Machine-learning estimates, not calculations

Crystal & Theory & Remark & Work of separation per unit area [J/m2] \\
\hline
Cmcm AgCuS(010) on I-42m Ag2ZnSnS4(001) & ML-predicted r2SCAN+rVV10 & - & 0.4 \\
P63/mmc NbSe2(0001) on Immm LiC(112) & ML-predicted r2SCAN+rVV10 & this method failed a lab check: work of separation & 0.4 \\
P41212 SiO2(101) on R-3c Fe2O3(0001) & ML-predicted r2SCAN+rVV10 & - & 1.21 \\
dicobalt boride (101)/tin (110) interface & ML-predicted r2SCAN+rVV10 & - & 2.8 \\
aluminum (110)/copper(I) sulfide (100) interface & ML-predicted r2SCAN+rVV10 & this method failed a lab check: work of separation & 1.25 \\
I41/amd YSi2(001) on Pm-3m LaCd(110) & ML-predicted r2SCAN+rVV10 & - & 2.17 \\
Ca$_2$PI (0001)/tetragonal lead titanate (100) interface & ML-predicted r2SCAN+rVV10 & - & 0.29 \\
tetragonal molybdenum dioxide (001)/palladium (111) interface & ML-predicted r2SCAN+rVV10 & - & 2.24 \\